These calculated values have been blurred a little, so none is exact

wurtzite GaN in P63mc, Al on Ga's site next to Sn on Ga's site
functional: approximate HSE06
energy gain upon Al_Ga(0) + Sn_Ga(+1) → Al_Ga–Sn_Ga(+1): 0.26 eV

beta-Si3N4, B on the Si site paired with P on the Si site
functional: approximate HSE06
neutral-state association energy: 4.05 eV

Cu2O in Pn-3m, interstitial B diffusion, cuprite, charge -1
functional: approximate r2SCAN
remark: The program warned of excitonic_instability at the lowest form or on the highest hop, so an electronic state may not be the lowest; The lowest form's or the saddle's largest moves, in the smaller cell and then in HSE06, add up to over 0.8 Å, so HSE06's value is less sure
migration enthalpy (in all three dimensions): 2.12 eV

4H-SiC in P6₃mc, complex formed by a Sc-on-Si substitution and a vanadium-on-Si substitution
functional: approximate hybrid DFT (HSE06)
association energy ((Sc_Si–vanadium_Si)⁻² formed from Sc_Si⁻¹ + vanadium_Si⁻¹, positive if bound): -0.6 eV

HfO2 in Pca21, nearest-neighbor pair of Ti on the Hf site and Sc at a Hf site
functional: approximate HSE06
remark: the host may rearrange around Sc_Hf–Ti_Hf(+2); the host may rearrange around Sc_Hf(+1)
energy gain upon Sc_Hf(+1) + Ti_Hf(+1) → Sc_Hf–Ti_Hf(+2): 0.06 eV

HfZrO4 in Pc, Si on Hf's site next to W on Hf's site, an ordered alloy
functional: approximate HSE06
stabilization energy of the pair in Si_Hf(0) + W_Hf(0) → Si_Hf–W_Hf(0): 0.32 eV

ZB GaAs, Sn on Ga's site next to interstitial H
functional: approximate HSE06
binding energy (positive if they attract) (Sn_Ga(+1) + H_i(+1) → Sn_Ga–H_i(+2)): -0.5 eV

sapphire (Al2O3), Si on Al's site next to Ti on Al's site
functional: approximate HSE06
binding energy (positive if they attract) (Si_Al(-1) + Ti_Al(-1) → Si_Al–Ti_Al(-2)): -0.3 eV